Machine-learning estimates, not calculations

compound, theory, remark, work of separation W_sep [J m⁻²]
Ir3Si(101) [I4/mcm]/NbSi2(10-11) [P6222], ML-estimated r2SCAN+rVV10, -, 4.4
YNi2(100) [Fd-3m]/LaAlO3(01-12) [R-3c], ML-estimated r2SCAN+rVV10, this method failed a lab check: work of separation, 1.93
P6/mmm YGa2(0001) on Pnma Pt3Ge2(001), ML-estimated r2SCAN+rVV10, -, 2.78
Fe(110) coating on LaAlO3(11−20), ML-estimated r2SCAN+rVV10, this method failed a lab check: a work of adhesion's change between two substrates, 1.51
Cu3TaTe4(100) [P-43m]/ScNiSb(100) [F-43m], ML-estimated r2SCAN+rVV10, -, 1.58
PtTe2(0001) [P-3m1]/Pa(101) [I4/mmm], ML-estimated r2SCAN+rVV10, -, 2.08
Ti5Al2C3(0001) [R-3m]/NdCd(100) [Pm-3m], ML-estimated r2SCAN+rVV10, -, 2.86
CaTiO3(100) [Pnma]/LaTaO4(001) [P21/c], ML-estimated r2SCAN+rVV10, -, 1.32
Pnma SrZnO2(101) on R-3m CuInO2(01-12), ML-estimated r2SCAN+rVV10, -, 1.48
CuBSe2(101) [I-42d]/FeAs2(010) [Pnnm], ML-estimated r2SCAN+rVV10, -, 0.78
Ta2C(0001) [P-3m1]/CaSnO3(100) [Pnma], ML-estimated r2SCAN+rVV10, this method failed a lab check: work of separation, 3.66
MgB2(10-10) [P6/mmm]/MgS(100) [Fm-3m], ML-estimated r2SCAN+rVV10, this method failed a lab check: work of separation, 1.05
Ir(111) on NbB(111) (CrB structure), ML-estimated r2SCAN+rVV10, "this method has passed no lab check, and failed one on pairs that react", 5.19
Imm2 Cu2GeTe3(101) on P63/mmc Ta3AlC2(0001), ML-estimated r2SCAN+rVV10, -, 2.79
Cu2SnTe3(010) [Imm2]/Dy2O3(110) [Ia-3], ML-estimated r2SCAN+rVV10, this method failed a lab check: work of separation, 0.48
TaN(11-20) [P-62m]/Y6WO12(11-20) [R-3], ML-estimated r2SCAN+rVV10, this method failed a lab check: work of separation, 1.26
AlTi4N3(0001) [P63/mmc]/YIr2(111) [Fd-3m], ML-estimated r2SCAN+rVV10, -, 4.22
P4/nmm TaMoN(001) on Im-3m Ta(110), ML-estimated r2SCAN+rVV10, -, 2.94
CuAu(101) [P4/mmm]/TiC(100) [Fm-3m], ML-estimated r2SCAN+rVV10, -, 2.01
Sb(0001) coating on baddeleyite-structured ZrO2(−111), ML-estimated r2SCAN+rVV10, this method failed a lab check: a work of adhesion's change between two substrates, 0.41
I4/mmm Pt2Si(112) on P63/mmc TiSe(10-10), ML-estimated r2SCAN+rVV10, -, 1.42
Ti5Al2C3(0001) [R-3m]/K3P(10-10) [P63/mmc], ML-estimated r2SCAN+rVV10, this method failed a lab check: work of separation, 0.59
ThN(100) [Fm-3m]/Y2BiO2(001) [I4/mmm], ML-estimated r2SCAN+rVV10, -, 1.75
VNi3(101) [I4/mmm]/Th2N2Te(101) [I4/mmm], ML-estimated r2SCAN+rVV10, this method failed a lab check: work of separation, 2.38
Ce(001) on WSi2(001) (molybdenum disilicide structure), ML-estimated r2SCAN+rVV10, "this method has passed no lab check, and failed one on pairs that react", 3.47
Sr2TiO4(001) [I4/mmm]/Cu2S(100) [P43212], ML-estimated r2SCAN+rVV10, -, 0.55
CdSiAs2(110) [I-42d]/KN3(112) [I4/mcm], ML-estimated r2SCAN+rVV10, -, 0.36
Pm-3m ScPt(110) on Pm-3m MgAg(111), ML-estimated r2SCAN+rVV10, -, 1.95
Ni5Ge3(100) [C2]/Mg2Sn(110) [Fm-3m], ML-estimated r2SCAN+rVV10, this method failed a lab check: work of separation, 2.18
Tm(10-10) [P63/mmc]/KNdS2(0001) [R-3m], ML-estimated r2SCAN+rVV10, this method failed a lab check: work of separation, 0.38
SrNbO3(010) [Pnma]/SrZnF4(001) [I41/a], ML-estimated r2SCAN+rVV10, this method failed a lab check: work of separation, 1.53
I4/mmm Y2BiO2(001) on Pm-3m ThTe(100), ML-estimated r2SCAN+rVV10, -, 3.52